formula & space group & system & method & remark & result \\
\hline
Ag1 Be3 In1 S5 & P1 & Ag vacancy defect (VAg), growth conditions giving the lowest defect formation energy & ML-r2SCAN with HSE06 band edges & further charges may be stable & defect formation energy at mid-gap -0.2 eV \\
RaSrAg$_2$Te$_2$F$_2$ & Pmmm, #47 & fluorine vacancy defect ($\mathrm{Vac_{F}}$), growth conditions giving the lowest defect formation energy & ML-r2SCAN with HSE06 band edges & further charges may be stable & defect formation energy at mid-gap 1.6 eV \\
Sr$_4$Nb$_2$O$_9$ & P6$_3$/m, #176 & titanium substituting for niobium ($\mathrm{Ti_{Nb}}$), growth conditions giving the lowest defect formation energy & ML-r2SCAN with HSE06 band edges & further charges may be stable & defect formation energy at mid-gap -0.3 eV \\
Te & P3121 & interstitial H & an ML model of the study of a defect (r2SCAN+rVV10, against HSE06's band edges) & further charges may be stable & E$_f$(defect) at E$_F$ = (E$_V$ + E$_C$)/2 for the most favorable chemical potentials 1.7 eV \\
KBSe$_3$ & Cc, #9 & silver at an interstitial site ($\mathrm{Ag_{i}}$) & an ML model of the study of a defect (r2SCAN+rVV10, against HSE06's band edges) & further charges may be stable & E$_f$(defect) at E$_F$ = (E$_V$ + E$_C$)/2 for the most favorable chemical potentials 1.4 eV \\
SrLaGa$_3$O$_7$ & Cmm2, #35 & magnesium substituting for lanthanum ($\mathrm{Mg_{La}}$), growth conditions giving the lowest defect formation energy & ML-r2SCAN with HSE06 band edges & further charges may be stable & defect formation energy at mid-gap 1.7 eV \\
ordered Mg$_{0.25}$Cd$_{0.75}$S & P$\bar{4}$3m, #215 & lithium substituting for cadmium ($\mathrm{Li_{Cd}}$), growth conditions giving the lowest defect formation energy & ML-r2SCAN+rVV10 with HSE06 band edges & further charges may be stable & defect formation energy at mid-gap 0.4 eV \\
La2Hf2O7 & Fd-3m & Zr on La's site, in the growth that favours it most & ML-r2SCAN with HSE06 band edges & further charges may be stable & defect formation energy at mid-gap -0.5 eV \\
Sc$_2$TaTiCo$_4$Sb$_4$ & P$\bar{1}$, #2 & antimony self-interstitial ($\mathrm{Sb_{i}}$), growth conditions giving the lowest defect formation energy & ML-r2SCAN+rVV10 with HSE06 band edges & further charges may be stable & defect formation energy at mid-gap 3.8 eV \\
Ba3AlSb3 & Cmce & K on Ba's site, in the growth that favours it most & ML-r2SCAN+rVV10 with HSE06 band edges & further charges may be stable & defect formation energy at mid-gap 0.4 eV \\
ordered Mg$_{0.125}$Zn$_{0.875}$O & Cm, #8 & cobalt substituting for magnesium ($\mathrm{Co_{Mg}}$), growth conditions giving the lowest defect formation energy & ML-r2SCAN with HSE06 band edges & further charges may be stable & defect formation energy at mid-gap 0.0 eV \\
BaLa2O4 & Fd-3m & Mg on La's site, in the growth that favours it most & ML-r2SCAN with HSE06 band edges & further charges may be stable & defect formation energy at mid-gap 1.3 eV \\
Ba$_3$(AsO$_4$)$_2$ & R$\bar{3}$m, #166 & hydrogen at an interstitial site ($\mathrm{H_{i}}$), growth conditions giving the lowest defect formation energy & ML-r2SCAN with HSE06 band edges & further charges may be stable & defect formation energy at mid-gap 0.9 eV \\
CaWN2 & P63/mmc & interstitial H & an ML model of the study of a defect (r2SCAN, against HSE06's band edges) & further charges may be stable & E$_f$(defect) at E$_F$ = (E$_V$ + E$_C$)/2 for the most favorable chemical potentials 2.8 eV \\
ordered PbHf$_{0.5}$Ti$_{0.5}$O$_3$ & R3m, #160 & hafnium vacancy defect ($\mathrm{Vac_{Hf}}$), growth conditions giving the lowest defect formation energy & ML-r2SCAN with HSE06 band edges & further charges may be stable & defect formation energy at mid-gap -0.1 eV \\
Y$_2$MgSe$_4$ & Fd$\bar{3}$m, #227 & copper substituting for magnesium ($\mathrm{Cu_{Mg}}$), growth conditions giving the lowest defect formation energy & ML-r2SCAN+rVV10 with HSE06 band edges & further charges may be stable & defect formation energy at mid-gap 0.6 eV \\